Machine-learning estimates, not calculations

monoclinic BaBiO3(10-1) covered by cubic BeS(110) by ML-predicted r2SCAN+rVV10 → ideal work of separation 1.6 J m-2
cubic ZrO2(111) covered by cubic CdTe(111)A by ML-predicted r2SCAN+rVV10 → ideal work of separation 0.39 J m-2
cubic GaP(100) covered by cubic KCl(100) by ML-predicted r2SCAN+rVV10 → ideal work of separation 0.31 J m-2
tetragonal TlSe(100) covered by tetragonal K2PtCl4(100) by ML-predicted r2SCAN+rVV10 → ideal work of separation 0.2 J m-2
orthorhombic Pd3S(111) covered by orthorhombic CaAg(010) by ML-predicted r2SCAN+rVV10 → ideal work of separation 2.59 J m-2
Ce(001) coating on MgSiN2(100) (β-NaFeO2 type) by ML-predicted r2SCAN+rVV10 (remark: this method failed its lab check) → ideal work of separation 2.13 J m-2
K2NiF4-type Ba2ZrS4(001) covered by orthorhombic NbB(010) by ML-predicted r2SCAN+rVV10 (remark: this method failed a lab check: work of separation) → ideal work of separation 1.56 J m-2
tetragonal TeO2(100) covered by rhombohedral HgIn(01-12) by ML-predicted r2SCAN+rVV10 (remark: this method failed a lab check: work of separation) → ideal work of separation 0.79 J m-2